Rough figures, taken from calculations and perturbed at random.

Approximate r2SCAN | vacancy-assisted diffusion of substitutional zirconium on hafnium sites in monoclinic HfO2 (4- charge state) | upper-bound estimate of the three-dimensional migration energy barrier | 3.46 eV
Based on approximate r2SCAN, the E_seg (from bulk Si) for Zn in place of Ge or Si at the interface of Si0.5Ge0.5 on Si(001) (0.84×10¹⁴ per cm²) (remark: the alloy is an ordered stand-in) is estimated at about -0.41 eV.
Our approximate HSE06 estimate of the complex binding energy for neutral pair from neutral constituents (energy cost of separating the pair) for sulfur at the oxygen position paired with sulfur at the oxygen position in m-HfO2 (remark: a level of S_O–S_O may be missing) is 0.69 eV.
Within approximate HSE06, the (−4/−3) transition level above the valence band for a vacancy of O next to a vacancy of Y in cubic Y2O3 (Ia-3) (remark: at or just beyond a band edge in HSE06) comes to 6.39 eV.
Question: For a MoxW1−xSe2 (x = 0.25)/MoSeTe van der Waals heterostructure (remark: this method failed a lab check: barrier for holes), what is the valence band offset ΔEv (positive if lower in Mo0.25W0.75Se2) in approximate r²SCAN+rVV10 with HSE06 band edges? Answer: about 0.23 eV.
Approximate r2SCAN puts the two-dimensional migration barrier ΔEm in the (1 0 0) plane (upper limit) for cobalt interstitial migration in orthorhombic Si2N2O (1+ charge state, unpaired electrons: 2) at 3.11 eV.
